Surrogate-model predictions

- Pmn21 Cu2MgSiSe4(010) on Fm-3m LiCl(100): ML-r²SCAN+rVV10 work of interfacial separation 0.21 J/m2
- tetragonal Ba2HfS4(110) with a tetragonal NbAs(103) overlayer: ML-r²SCAN+rVV10 (remark: this method failed a lab check: work of separation) work of interfacial separation 0.75 J/m2
- cubic LaMg(111) with a tetragonal CuAl2(211) overlayer: ML-r²SCAN+rVV10 work of interfacial separation 2.25 J/m2
- P-6m2 WN(0001) on Pm-3n Nb3Sn(110): ML-r²SCAN+rVV10 work of interfacial separation 5.89 J/m2